{"formula": "wurtzite-structured gallium nitride (101̄0) covered by scandium (0001)", "xc": "ML-r2SCAN+rVV10 with HSE06 band edges", "n-type Schottky barrier height [eV]": 0.84}
{"formula": "double-layer InGeTe₃", "xc": "ML-r2SCAN+rVV10", "remark": "this method failed a lab check", "ideal work of separation [J/m2]": 0.264}
{"formula": "cubic SmIr₂", "sg": "Fd3̄m", "xc": "ML-PBEsol", "ρ(300 K) [micro-ohm cm]": 82}
{"formula": "R-3m Bi2Se3(0001) on R-3m RbNdO2(0001)", "xc": "ML-r2SCAN+rVV10 with HSE06 band edges", "remark": "4f levels left out", "VBO (Bi₂Se₃ relative to RbNdO₂) [eV]": -0.54}
{"formula": "hexagonal Mg₄Nb₆O₁₉", "sg": "P6̄2m", "xc": "ML-r2SCAN+rVV10", "bulk modulus B [GPa]": 147}
{"formula": "β-Al₁.₂₅In₀.₅Ga₀.₂₅O₃/β-(Al₀.₂₅Ga₀.₇₅)₂O₃ heterojunction, (010) orientation, at the in-plane lattice constant of β-Al₀.₂₅Ga₁.₇₅O₃", "xc": "an ML model of a dielectric-dependent hybrid with spin–orbit coupling", "remark": "this method failed a lab check", "VBO (β-Al₁.₂₅In₀.₅Ga₀.₂₅O₃ relative to β-Al₀.₅Ga₁.₅O₃) [eV]": -0.20}
{"formula": "tetragonal LaMgInS₄(110) surface", "sg": "P4₁22", "xc": "ML-r2SCAN+rVV10", "VBM depth below vacuum [eV]": 5.87}
{"formula": "amorphous Te₂₇S₇₃", "xc": "ML-HSE06", "remark": "a learned potential made the glass", "estimated bandgap without tail states [eV]": 1.99}